Estimates, from a fitted model

Columns: ML-estimated Debye temperature [kelvins]; ML-estimated enthalpy of formation [eV/atom]; ML-estimated volume per atom [Å³]
Ba2Sc2Fe4O11 = 466 -2.62 12.46
Ta3Ba3LaS12 = 237 -1.74 24.6
Sr2InSi2 = 277 -0.48 27.3
Nb3BiS6 = 276 -1.10 20.8
Sr3PbIrO6 = 308 -2.21 15.00
Pr2LuSn = 181 -0.56 30.3
Li2Ti2Sb2O = 252 -1.27 17.06
cubic ZrV1.7Nb0.3 [Fd-3m] = 229 -0.07 17.54
DyTi6Sn6 = 360 -0.51 20.2
Yb2Ni2Si = 241 -0.59 17.45
Ca0.28Sr0.72Pd3P = 233 -0.84 17.49
CoMoH8C2S2O4 = 292 -0.73 11.56
Pr1.9La0.1Ir2O7 = 409 -2.27 12.61
hexagonal LuV6Ge6 [P6/mmm] = 508 -0.44 15.05
SrB2Al9 = 480 -0.16 17.13
Ir0.91Pt0.09Te2 = 202 -0.31 23.7
Al2SnSb = 264 -0.10 26.8
YTeAs = 283 -1.31 24.8
BaRh4Ge12 = 292 -0.40 18.22
Na2Ti2Ga2O = 338 -0.96 17.00
EuRhSn = 210 -0.79 22.0
TaPdSe5 = 184 -0.56 22.4
TeF6 (tellurium hexafluoride) = 179 -2.07 15.23
Al0.8Ir0.2Pt = 293 -0.92 14.40
ZrAlPt2 = 198 -1.10 16.58
Ta3Ir = 330 -0.47 16.82
MnCo3P = 415 -0.39 11.46
TaSe1.54S0.46 = 202 -0.98 21.4
HfCo2Ge = 360 -0.59 13.52
Pm0.3O0.7 = 414 -3.16 13.37
CuF (copper(I) fluoride) = 233 -1.20 13.38
Mn2Si2Ru3 = 430 -0.47 12.96